Estimated by a model fitted to DFT

{"compound": "SiGe, ordered as zinc blende (the real alloy is random)", "system": "Pt replacing a Si atom next to a Co_i interstitial", "method": "ML-estimated HSE06", "binding energy associated with Pt_Si(0) + Co_i(+1) → Pt_Si–Co_i(+1) [eV]": 0.48}
{"compound": "α-quartz SiO2", "space_group": "P3221", "system": "K interstitial beside a Ca_Si substitution", "method": "estimated HSE06", "remark": "shallow levels aren't counted", "+1/0 level, VBM-referenced [eV]": 1.93}
{"compound": "monoclinic HfO2", "system": "Ta atom occupying a Hf site paired with a Be_i interstitial", "method": "surrogate HSE06", "binding energy for Ta_Hf(-1) + Be_i(0) → Ta_Hf–Be_i(-1) [eV]": 0.44}
{"compound": "SiC", "system": "-1 state of La_Si with a neighbouring V_Si, 4H", "method": "surrogate r2SCAN", "migration barrier [eV]": 4.37}
{"compound": "litharge-type SnO", "system": "nearest-neighbor pair of substitutional titanium on the tin sublattice and substitutional sodium on the tin sublattice", "method": "ML-estimated HSE06", "complex binding energy with E_F at the valence band's top [eV]": 0.02}
{"compound": "zinc-blende AlAs", "system": "+2 state of Ca interstitial", "method": "ML-predicted HSE06", "diffusion barrier [eV]": 1.57}
{"compound": "rock-salt MgO", "system": "C on O's site next to Ca on Mg's site", "method": "estimated HSE06", "remark": "shallow levels aren't counted", "thermodynamic charge transition level (+1/0) from the valence band [eV]": 2.45}
{"compound": "BeO", "space_group": "P63mc", "system": "interstitial ruthenium diffusion, wurtzite, charge 0", "method": "surrogate r2SCAN", "migration barrier [eV]": 0.98}
{"compound": "zinc-blende GaAs", "space_group": "F-43m", "system": "Mg_Ga-Cr_i pair", "method": "ML-estimated HSE06", "binding energy (positive if they attract) (Mg_Ga(-1) + Cr_i(+1) → Mg_Ga–Cr_i(0)) [eV]": 0.54}
{"compound": "c-BN", "system": "Re replacing a B atom beside an In atom occupying a B site", "method": "estimated HSE06", "equilibrium binding energy at the conduction band's bottom [eV]": 0.44}
{"compound": "wurtzite GaN", "system": "1NN complex of the Hf_Ga substitutional defect with the Ta_Ga substitutional defect", "method": "estimated HSE06", "remark": "shallow levels aren't counted", "ε(+2/+1) referenced to the valence band edge [eV]": 2.37}
{"compound": "rhombohedral perovskite LaAlO3", "system": "1NN complex of Mo occupying one Al site with substitutional As on the La site", "method": "surrogate HSE06", "E_B (neutral) [eV]": 0.95}
{"compound": "diamond-cubic Ge", "system": "Br_Ge-P_Ge pair", "method": "ML-estimated HSE06", "binding energy (positive if they attract) (between neutral defects) [eV]": 1.02}
{"compound": "CuAu-I ordered InGaAs2", "space_group": "P-4m2", "system": "nearest-neighbor pair of molybdenum replacing an indium atom and barium in place of one gallium atom, an ordered alloy", "method": "estimated HSE06", "E_B (neutral) [eV]": 0.76}
{"compound": "In2O3", "space_group": "Ia-3", "system": "Mo(i)^+6, bixbyite", "method": "estimated r2SCAN", "activation energy for migration [eV]": 1.9}
{"compound": "β-Ga2O3", "system": "extra, interstitial Li atom beside As on the O site", "method": "ML-HSE06", "Fermi-level-dependent binding energy at the host's own trapped hole's level [eV]": -1.33}